Formula; Symmetry; Functional; Static ε_r
HoOF; Pnma; ML-r2SCAN0; 12